Surrogate-model predictions for possibly hypothetical materials (not first-principles results)

Ga2RuIn2 [Immm] / ML-r2SCAN / second-order elastic constant C12: 69 GPa
Sc3InPt4 [R3] / ML-r2SCAN / second-order elastic constant C12: 132 GPa
Cr2TiS5 [Cmcm] / ML-r2SCAN+U / second-order elastic constant C12: 28 GPa
GaIrZnSc [F-43m] / ML-r2SCAN / second-order elastic constant C12: 147 GPa
OMo [Pn-3m] / ML-r2SCAN / second-order elastic constant C12: 136 GPa
NaTl2AgS4 [I-42m] / ML-r2SCAN / second-order elastic constant C12: 39 GPa
BaRhSb3Sn [Pmma] / ML-r2SCAN / second-order elastic constant C12: 38 GPa
Au2ZnS4 [Fmmm] / ML-r2SCAN+rVV10 / second-order elastic constant C12: 24 GPa
apatite-type Ca5As3O12F / ML-r2SCAN / second-order elastic constant C12: 55 GPa
Ca2MnSe2F2 [P-4m2] / ML-r2SCAN / second-order elastic constant C12: 30 GPa
Al3ZnY4 [Pmm2] / ML-r2SCAN / second-order elastic constant C12: 57 GPa
Ru9In2Mg4Sr15 [P-1] / ML-r2SCAN / second-order elastic constant C12: 24 GPa